compound & theory & remark & effective work function [eV] \\
\hline
crystalline Ti3HfC4/a-ZrO2, with 7 O/nm² at the interface & ML-r²SCAN & a learned potential made the glass; this method failed a lab check & 3.70 \\
Ta3Ir/a-Al2O3, with 2 O/nm² at the interface & ML-r²SCAN & a learned potential made the glass; this method failed a lab check & 4.06 \\
ZrCr/a-HfSiO4 & ML-r²SCAN & a learned potential made the glass; this method failed a lab check & 3.88 \\
Ti3Fe on amorphous HfSiO4 with 2 O/nm² between them & ML-r²SCAN & a learned potential made the glass; this method failed a lab check & 3.95 \\
Ru3Cu/a-ZrO2 & ML-r²SCAN & a learned potential made the glass; this method failed a lab check & 4.38 \\
Ru3Ta/a-ZrO2, with 4.5 O/nm² at the interface & ML-r²SCAN & a learned potential made the glass; this method failed a lab check & 4.49 \\
largely disordered Sc/a-ZrO2, with 2 O/nm² at the interface & ML-r²SCAN & a learned potential made the glass; this method failed a lab check & 3.45 \\
Re3Pt/a-SiO2 & ML-r²SCAN & a learned potential made the glass; this method failed a lab check & 4.55 \\
crystalline MoMn on amorphous Al2O3 with 2 O/nm² between them & ML-r²SCAN & a learned potential made the glass; this method failed a lab check & 4.34 \\
Bi3Ir/a-HfSiO4, with 2 O/nm² at the interface & ML-r²SCAN & a learned potential made the glass; this method failed a lab check & 4.73 \\
crystalline Hf3NbN4/a-SiO2 & ML-r²SCAN & a learned potential made the glass; this method failed a lab check & 4.76 \\
crystalline W3Rh/a-HfO2, with 4.5 O/nm² at the interface & ML-r²SCAN & a learned potential made the glass; this method failed a lab check & 4.50 \\
Sn3Hf/a-ZrO2 & ML-r²SCAN & a learned potential made the glass; this method failed a lab check & 3.99 \\
crystalline Tc3Ta/a-Al2O3, with 2 O/nm² at the interface & ML-r²SCAN & a learned potential made the glass; this method failed a lab check & 4.43 \\
crystalline RuZn/a-Al2O3 & ML-r²SCAN & a learned potential made the glass; this method failed a lab check & 4.60 \\
Re3Nb/a-Al2O3 & ML-r²SCAN & a learned potential made the glass; this method failed a lab check & 4.05 \\
Pt3Mg on amorphous HfO2 & ML-r²SCAN & a learned potential made the glass; this method failed a lab check & 4.50 \\
crystalline Lu on amorphous ZrO2 & ML-r²SCAN & a learned potential made the glass; this method failed a lab check & 3.53 \\
PtMo on amorphous HfSiO4 & ML-r²SCAN & a learned potential made the glass; this method failed a lab check & 4.66 \\
Fe3Pb on amorphous ZrO2 & ML-r²SCAN & a learned potential made the glass; this method failed a lab check & 4.36 \\
Tl3La/a-HfO2, with 7 O/nm² at the interface & ML-r²SCAN & a learned potential made the glass; this method failed a lab check & 4.31 \\
crystalline Nb3ZrN4 on amorphous HfSiO4 with 7 O/nm² between them & ML-r²SCAN & a learned potential made the glass; this method failed a lab check & 5.21 \\
Cr3Ca on amorphous HfO2 with 4.5 O/nm² between them & ML-r²SCAN & a learned potential made the glass; this method failed a lab check & 3.41 \\
crystalline TiTaN2/a-HfO2 & ML-r²SCAN & a learned potential made the glass; this method failed a lab check & 3.66 \\
Ni3Ga/a-HfSiO4, with 2 O/nm² at the interface & ML-r²SCAN & a learned potential made the glass; this method failed a lab check & 4.95 \\
crystalline Zr3La/a-ZrO2 & ML-r²SCAN & a learned potential made the glass; this method failed a lab check & 3.54 \\
crystalline NiW/a-Al2O3, with 7 O/nm² at the interface & ML-r²SCAN & a learned potential made the glass; this method failed a lab check & 4.96 \\
crystalline Ta3YN4/a-HfO2 & ML-r²SCAN & a learned potential made the glass; this method failed a lab check & 3.72 \\
largely disordered Pb3Al on amorphous ZrO2 with 4.5 O/nm² between them & ML-r²SCAN & a learned potential made the glass; this method failed a lab check & 4.24 \\
Zr3Au/a-HfO2 & ML-r²SCAN & a learned potential made the glass; this method failed a lab check & 3.52 \\
crystalline Mo3Cd/a-HfO2, with 4.5 O/nm² at the interface & ML-r²SCAN & a learned potential made the glass; this method failed a lab check & 4.38 \\
Zr3Ti on amorphous Al2O3 with 7 O/nm² between them & ML-r²SCAN & a learned potential made the glass; this method failed a lab check & 3.48 \\